Output of a DFT surrogate (not simulated directly).

## La4Rh3 on top of BP(110)
ML-DFT-r2SCAN results
interfacial energy σ: 0.14 J/m2

## trigonal Ba5Pt2O9 (space group P321, No. 150), H_{i} defect, under the most favorable growth conditions for the defect
ML-r2SCAN with HSE06 band edges results
remark: further charges may be stable
formation energy ΔE_f with the Fermi level at the center of the bandgap: 1.15 eV

## AlAs/InxAl1−xAs (x = 0.125) heterojunction (substrate: Hg0.0625Cd0.9375Se(110))
ML-HSE06 with spin–orbit coupling results
remark: this method failed a lab check
valence band step from In0.125Al0.875As to AlAs: -0.05 eV

## P6/mmm TaB2(10-11) on P4/nmm ThOTe(001), fit 2
ML-r2SCAN+rVV10 results
remark: this method failed a lab check
work of separation: 0.57 J/m2

## triclinic TbNbIrO6 (space group P-1, No. 2)
ML-DFT-r2SCAN results
bulk modulus B_0: 173 GPa

## tetragonal Ba2Sr2Hf3ZrO12 (space group I-42d, No. 122)
ML-DFT-r2SCAN results
bulk modulus B_0: 165 GPa

## melt-quenched amorphous Ge6S89Si5
ML-DFT-HSE06 results
remark: a learned potential made the glass
predicted electronic gap not counting tail states: 3.29 eV

## In3Ga3PtRh5 (space group P4/mmm)
ML-DFT-r2SCAN results
formation enthalpy: -0.56 eV/atom